Estimated by a model fitted to DFT

P63/mmc NbSe2(0001) on Pnma Ni2Si(001) by estimated r2SCAN+rVV10 → work of separation 1.38 J/m²
P6/mmm NdGa2(0001) on P-31m InSiTe3(0001) by estimated r2SCAN+rVV10 (remark: this method failed a lab check: work of separation) → work of separation 1.92 J/m²
Fm-3m KF(100) on Fd-3m C(111) by estimated r2SCAN+rVV10 → work of separation 0.29 J/m²
GaSe(0001) [P6₃/mmc] covered by Ru₅Si₃(010) [Pbam] by estimated r2SCAN+rVV10 (remark: this method failed a lab check: work of separation) → work of separation 0.76 J/m²
P-3m1 ZrTe2(0001) on F-43m ZnS(111)A by estimated r2SCAN+rVV10 (remark: this method failed a lab check: work of separation) → work of separation 0.29 J/m²
Ca(001) coating on NiSi(011) (MnP type) by estimated r2SCAN+rVV10 (remark: this method has passed no lab check, and failed one on pairs that react) → work of separation 2.36 J/m²
LaOF(101) [P4/nmm] covered by Pt₂Si(112) [I4/mmm] by estimated r2SCAN+rVV10 (remark: this method failed a lab check: work of separation) → work of separation 1 J/m²
NiGe(011) [Pnma] covered by Pd(100) [Fm3̄m] by estimated r2SCAN+rVV10 → work of separation 3.47 J/m²
PrB₆(111) [Pm3̄m] covered by LaNi₂(110) [Fd3̄m] by estimated r2SCAN+rVV10 → work of separation 2.52 J/m²
Cu(110) [Fm3̄m] covered by Co₂MnGe(110) [Fm3̄m] by estimated r2SCAN+rVV10 → work of separation 3.3 J/m²
Cu(111) coating on InTaO₄(1̄11) (wolframite type) by estimated r2SCAN+rVV10 (remark: this method failed a lab check: a work of adhesion's change between two substrates) → work of separation 1.11 J/m²
TbTe(100) [Fm3̄m] covered by PtGe(001) [Pnma] by estimated r2SCAN+rVV10 → work of separation 1.41 J/m²
WN(101̄0) [P6̄m2] covered by YSi(010) [Cmcm] by estimated r2SCAN+rVV10 → work of separation 2.37 J/m²
Sr₂SnS₄(010) [Ama2] covered by TaSe₃(001) [P2₁/m] by estimated r2SCAN+rVV10 (remark: this method failed a lab check: work of separation) → work of separation 0.43 J/m²
PbS(111) [Fm3̄m] covered by Hf₂N₂S(0001) [P3̄m1] by estimated r2SCAN+rVV10 → work of separation 0.41 J/m²
P4/mmm FePt(001) on P-3m1 AgScSe2(10-12) by estimated r2SCAN+rVV10 (remark: this method failed a lab check: work of separation) → work of separation 2.34 J/m²
Ga₂Se₃(010) [Cc] covered by VIr₃(110) [Pm3̄m] by estimated r2SCAN+rVV10 (remark: this method failed a lab check: work of separation) → work of separation 2.5 J/m²
SrHCl(001) [P4/nmm] covered by Ti₅Si₄(001) [P4₁2₁2] by estimated r2SCAN+rVV10 (remark: this method failed a lab check: work of separation) → work of separation 0.52 J/m²
Zr₃Al₃C₅(0001) [P6₃/mmc] covered by LaCu₂(0001) [P6/mmm] by estimated r2SCAN+rVV10 → work of separation 2.73 J/m²
Li₂ZrF₆(101̄1) [P3̄1m] covered by TaNi₃(001) [Pmmn] by estimated r2SCAN+rVV10 (remark: this method failed a lab check: work of separation) → work of separation 0.38 J/m²
GeSe(100) [Pnma] covered by NiSi₂(111) [Fm3̄m] by estimated r2SCAN+rVV10 (remark: this method failed a lab check: work of separation) → work of separation 0.68 J/m²
C2/m NbTe2(20-1) on C2/m TaSb2(10-1) by estimated r2SCAN+rVV10 → work of separation 0.5 J/m²
P6422 TaSi2(10-10) on P42/mnm SnO2(100) by estimated r2SCAN+rVV10 (remark: this method failed a lab check: work of separation) → work of separation 3.05 J/m²
RhTe(101̄0) [P6₃/mmc] covered by IrGe(001) [Pnma] by estimated r2SCAN+rVV10 → work of separation 1.37 J/m²